Learned estimates of DFT results.

Calculations on the GaP/Al$_{0.6875}$Ga$_{0.3125}$As$_{0.375}$P$_{0.625}$ heterojunction grown on GaAs(001) with ML-HSE06 with spin–orbit coupling (remark: this method failed a lab check) yield a VBM of GaP relative to Al$_{0.6875}$Ga$_{0.3125}$As$_{0.375}$P$_{0.625}$ of 0.30 eV.
With ML-HSE06 with spin–orbit coupling, we obtain for GaP/Al0.3125Ga0.6875P on GaAs(110) (remark: this method failed a lab check) a VBM of GaP relative to Al$_{0.3125}$Ga$_{0.6875}$P of 0.18 eV.
Calculations on the Al$_{0.75}$Ga$_{0.25}$As$_{0.25}$Sb$_{0.75}$/In$_{0.875}$Al$_{0.125}$As$_{0.9375}$Sb$_{0.0625}$ heterojunction grown on InAs(001) with ML-HSE06 with spin–orbit coupling (remark: this method failed a lab check) yield a VBM of Al$_{0.75}$Ga$_{0.25}$As$_{0.25}$Sb$_{0.75}$ relative to In$_{0.875}$Al$_{0.125}$As$_{0.9375}$Sb$_{0.0625}$ of 0.20 eV.
With ML-HSE06 with spin–orbit coupling, we obtain for the Ge$_{0.78125}$Si$_{0.21875}$/MgSe heterojunction grown on Si$_{0.75}$Ge$_{0.25}$(110) (remark: this method failed a lab check) a VBM of Si$_{0.21875}$Ge$_{0.78125}$ relative to MgSe of 2.12 eV.
With ML-HSE06 with spin–orbit coupling, we obtain for the AlSb$_{0.1875}$As$_{0.8125}$/AlSb$_{0.875}$As$_{0.125}$ heterojunction grown on InP(001) (remark: this method failed a lab check) a VBM of AlAs$_{0.8125}$Sb$_{0.1875}$ relative to AlAs$_{0.125}$Sb$_{0.875}$ of -0.58 eV.
With ML-HSE06 with spin–orbit coupling, we obtain for the Mg$_{0.9375}$Hg$_{0.0625}$S/AlP$_{0.625}$As$_{0.375}$ heterojunction grown on AlSb(001) (remark: this method failed a lab check) a VBM of Hg$_{0.0625}$Mg$_{0.9375}$S relative to AlAs$_{0.375}$P$_{0.625}$ of -1.50 eV.
With ML-HSE06 with spin–orbit coupling, we obtain for the Ga$_{0.4375}$In$_{0.5625}$As/Hg$_{0.5}$Mg$_{0.5}$S$_{0.25}$Se$_{0.4375}$Te$_{0.3125}$ heterojunction grown on GaP(110) (remark: this method failed a lab check) a VBM of In$_{0.5625}$Ga$_{0.4375}$As relative to Hg$_{0.5}$Mg$_{0.5}$S$_{0.25}$Se$_{0.4375}$Te$_{0.3125}$ of 0.46 eV.
Calculations on Hg0.6875Zn0.3125Se0.125Te0.875/Hg0.25Mg0.75Te on CdTe(001) with ML-HSE06 with spin–orbit coupling (remark: this method failed a lab check) yield a VBM of Hg$_{0.6875}$Zn$_{0.3125}$Se$_{0.125}$Te$_{0.875}$ relative to Hg$_{0.25}$Mg$_{0.75}$Te of 0.67 eV.
Calculations on the Ge/GaSb$_{0.4375}$As$_{0.5625}$ heterojunction grown on Si$_{0.5}$Ge$_{0.5}$(001) with ML-HSE06 with spin–orbit coupling (remark: this method failed a lab check) yield a VBM of Ge relative to GaAs$_{0.5625}$Sb$_{0.4375}$ of 0.02 eV.
Calculations on the In$_{0.375}$Ga$_{0.625}$As$_{0.8125}$Sb$_{0.1875}$/Ga$_{0.9375}$In$_{0.0625}$Sb heterojunction grown on ZnTe(001) with ML-HSE06 with spin–orbit coupling (remark: this method failed a lab check) yield a VBM of In$_{0.375}$Ga$_{0.625}$As$_{0.8125}$Sb$_{0.1875}$ relative to In$_{0.0625}$Ga$_{0.9375}$Sb of -0.35 eV.
With ML-HSE06 with spin–orbit coupling, we obtain for In0.25Al0.75Sb/In0.375Al0.1875Ga0.4375Sb on InAs(110) (remark: this method failed a lab check) a VBM of In$_{0.25}$Al$_{0.75}$Sb relative to In$_{0.375}$Al$_{0.1875}$Ga$_{0.4375}$Sb of -0.28 eV.
Calculations on CdSe0.5625Te0.4375/CdS0.0625Te0.9375 on CdTe(001) with ML-HSE06 with spin–orbit coupling (remark: this method failed a lab check) yield a VBM of CdSe$_{0.5625}$Te$_{0.4375}$ relative to CdS$_{0.0625}$Te$_{0.9375}$ of -0.16 eV.
Calculations on the GaAs/Zn$_{0.75}$Mg$_{0.25}$Se$_{0.1875}$Te$_{0.8125}$ heterojunction grown on Zn$_{0.125}$Cd$_{0.875}$Se(001) with ML-HSE06 with spin–orbit coupling (remark: this method failed a lab check) yield a VBM of GaAs relative to Zn$_{0.75}$Mg$_{0.25}$Se$_{0.1875}$Te$_{0.8125}$ of 0.56 eV.
Calculations on the GaSb$_{0.75}$As$_{0.25}$/CdSe$_{0.125}$S$_{0.875}$ heterojunction grown on InP(110) with ML-HSE06 with spin–orbit coupling (remark: this method failed a lab check) yield a VBM of GaAs$_{0.25}$Sb$_{0.75}$ relative to CdS$_{0.875}$Se$_{0.125}$ of 1.94 eV.
With ML-HSE06 with spin–orbit coupling, we obtain for the InAs/In$_{0.375}$Al$_{0.625}$As$_{0.3125}$Sb$_{0.6875}$ heterojunction grown on GaSb(001) (remark: this method failed a lab check) a VBM of InAs relative to In$_{0.375}$Al$_{0.625}$As$_{0.3125}$Sb$_{0.6875}$ of -0.24 eV.
Calculations on the AlSb$_{0.875}$As$_{0.125}$/In$_{0.625}$Al$_{0.25}$Ga$_{0.125}$As$_{0.5625}$Sb$_{0.4375}$ heterojunction grown on InAs$_{0.6875}$Sb$_{0.3125}$(001) with ML-HSE06 with spin–orbit coupling (remark: this method failed a lab check) yield a VBM of AlAs$_{0.125}$Sb$_{0.875}$ relative to In$_{0.625}$Al$_{0.25}$Ga$_{0.125}$As$_{0.5625}$Sb$_{0.4375}$ of -0.09 eV.